At the ML-r2SCAN+rVV10 with HSE06 band edges level, Se substituting for N in rhombohedral Li2(BH4)(NH2) (space group R-3) (in the growth that favours it most) (remark: further charges may be stable) shows a formation energy with Fermi level in mid gap of 2.84 eV.